Approximate values: calculated results with some random noise added.

Turning to the Si0.75Ge0.25/Si(110) heterojunction with Pb on an interfacial Ge or Si site (at a coverage of 1.19 × 10¹⁴ atoms cm⁻²) (remark: the alloy is an ordered stand-in), the approximate r2SCAN relative solute energy in bulk Si0.75Ge0.25 (solute in bulk Si taken as zero) amounts to 0.02 eV.
Entry for the boron–lithium complex (B_Be–Li_Be) in wurtzite BeO (P63mc): approximate HSE06 metastable (−1/−2) level relative to the valence band maximum = about 7.30 eV.
Approximate HSE06 predicts the pairing energy (neutral defects, positive if bound) for the selenium–tantalum complex (Se_S–Ta_Mo) in 2H-MoS2 (P63/mmc) to be -0.03 eV.
For Tl_Ge or Tl_Si at the Si0.5Ge0.5/Ge(001) heterointerface (at a coverage of 0.78 × 10¹⁴ atoms cm⁻²) (remark: the alloy is an ordered stand-in), the approximate r2SCAN interfacial segregation energy (Ge bulk reference) is about -0.01 eV.
For the magnesium–yttrium complex (Mg_Ti–Y_Ti) in anatase TiO2 (remark: the host may rearrange around Mg_Ti–Y_Ti(0)), approximate HSE06 gives the pairing energy (neutral defects, positive if bound) as 1.5 eV.
The value we adopt for the approximate HSE06 migration barrier in the (0 0 1) plane of diffusion of interstitial tantalum in hexagonal La2O3 (q = +5) is about 2.06 eV.
Turning to the cadmium iodide/lead iodide vdW heterojunction, the approximate r2SCAN+rVV10 with HSE06 band edges CBM of the top layer relative to the bottom layer amounts to 0.57 eV.
Our approximate r2SCAN estimate of the band offset shift (In0.5Ga0.5P − GaAs) for Bi replacing As or P at the interface of In0.5Ga0.5P grown on GaAs(001) (at a coverage of 1.56 × 10¹⁴ atoms cm⁻²) is about 0.00 eV.
Turning to a sulfur–zinc divacancy (V_S–V_Zn) in zincblende ZnS, the approximate HSE06 pairing energy (V_S^+2 + V_Zn^-2 → (V_S–V_Zn)^0, positive if bound) amounts to 2.5 eV.
